BiTa<sub>3</sub>Sb<sub>12</sub>O<sub>32</sub> [P1] / ML-HSE06 / electronic dielectric constant: 4.84
NbRuSb [F-43m], Pt-for-Sb substitution, at the defect's most favorable μ limit / ML-r2SCAN with HSE06 band edges (remark: further charges may be stable) / E<sub>form</sub> (E<sub>F</sub> at midgap): 3.34 eV
K3PtI [P-6m2] / ML-r2SCAN / ε<sub>elec</sub> from r2SCAN: 4.36
Ba<sub>2</sub>PrSbO<sub>6</sub> [C2/m], antisite Sb on the Pr sublattice, at the defect's most favorable μ limit / ML-r2SCAN with HSE06 band edges (remark: further charges may be stable) / E<sub>form</sub> (E<sub>F</sub> at midgap): 0.45 eV
MgZrN<sub>2</sub> [I4<sub>1</sub>/amd], Al-for-Zr substitution / ML-r2SCAN with HSE06 band edges (remark: further charges may be stable) / (0/-) acceptor level above the valence band: 0.02 eV
K<sub>2</sub>S<sub>2</sub>O<sub>7</sub> [C2/c], vacant O site / ML-r2SCAN with HSE06 band edges (remark: further charges may be stable) / (+/0) donor level above the valence band: 1.59 eV
RaCaScGaSnO3 [P4/nmm] / ML-r2SCAN / enthalpy of formation: -2.42 eV per atom
CuSn2O3 [P-1] / ML-r2SCAN+rVV10 / predicted band-gap energy: 0.12 eV
KAsSe<sub>2</sub>(110) slab [Cc] / ML-r2SCAN+rVV10 / VBM depth below vacuum: 4.83 eV
Pt(001) on N-ended TaN(10−12) (tungsten carbide structure) / ML-r2SCAN+rVV10 (remark: this method failed a lab check) / interfacial work of separation: 2.62 J/m2
SrN<sub>2</sub>O<sub>6</sub>(100) (Pa-3) on ZnTe(110) (F-43m) / ML-r2SCAN+rVV10 (remark: this method failed a lab check) / interfacial work of separation: 0.19 J/m2
ML ZrSe<sub>3</sub> on a Tl(10-10) electrode / ML-r2SCAN+rVV10 / unrelaxed interfacial cleavage energy: 0.79 J/m2
Sr2AlVO6 [Pmm2] / ML-r2SCAN (remark: without LO-TO splitting) / highest phonon wavenumber at q = 0 (without LO–TO splitting): 829 1/cm
MgTiIrAl [F-43m], Si-for-Al substitution / ML-r2SCAN with HSE06 band edges (remark: further charges may be stable) / (+/0) donor level above the valence band: 1.47 eV
Y<sub>3</sub>Co<sub>4</sub>Sn<sub>3</sub>PtAu<sub>6</sub> [P-4m2] / ML-r2SCAN / B<sub>0</sub>: 113 GPa
KEr(SO4)2 [Immm] / ML-HSE06, on the structure from r2SCAN / high-frequency dielectric constant (HSE06): 2.48
Cu<sub>2</sub>SiSe<sub>3</sub>(010) slab [Cc], from the bulk band edges / ML-r2SCAN / VBM depth below vacuum: 5.02 eV
AgScSe<sub>2</sub>(10-12) (P-3m1) on TiNiSn(100) (F-43m) / ML-r2SCAN+rVV10 (remark: this method failed a lab check) / interfacial work of separation: 1.81 J/m2
Ba<sub>2</sub>LuPaO<sub>6</sub> [Fm-3m] / ML-HSE06 / predicted band-gap energy: 5.33 eV
HfZr<sub>2</sub>Sn<sub>3</sub>B<sub>2</sub>O<sub>9</sub>N<sub>2</sub> [P312], neutral vacant N site, N-rich / ML-r2SCAN / E<sub>f</sub>: 8.39 eV
Cd<sub>2</sub>SnSiP<sub>4</sub> [Cmce] / ML-r2SCAN / isotope-pure κ<sub>ph</sub> at T = 300 K, averaged over directions (BTE, r2SCAN): 9.0 W m-1 K-1
HfIn<sub>2</sub>CoTe<sub>3</sub>As<sub>2</sub> [P2<sub>1</sub>] / ML-r2SCAN and r2SCAN+rVV10 / static dielectric constant κ: 16.2
InP channel with an a-Zr<sub>0.9</sub>Al<sub>0.1</sub>O<sub>1.95</sub> dielectric / ML-r2SCAN with hybrid band edges (remark: a learned potential made the glass; this method failed a lab check) / CBO (Zr<sub>0.9</sub>Al<sub>0.1</sub>O<sub>1.95</sub> − InP): 2.18 eV
C<sub>4</sub>H<sub>17</sub>B<sub>11</sub> [P2<sub>1</sub>/m] / ML-r2SCAN+rVV10 / CBM effective mass: 4.5 m0